crystal  symmetry  functional  modulus of elasticity in shear [GPa]
Th2PdIr  P21/m  ML-r2SCAN meta-GGA  28
LiY3Te4  Pm-3m  ML-r2SCAN+rVV10  32
orthorhombic Nb3ZnCu  Pnnm  ML-r2SCAN meta-GGA  56
WCoTeSe2Sn  Cm  ML-r2SCAN+rVV10  27